ML-r²SCAN+rVV10 gives orthorhombic CsPPbS₄(010) [No. 62] a surface energy per unit area of 0.3 J m⁻². ML-DFT-r2SCAN predicts that hexagonal Hg₃Mg₃Sc₂(101̄3) [No. 193] has a surface energy per unit area of 1.0 J m⁻².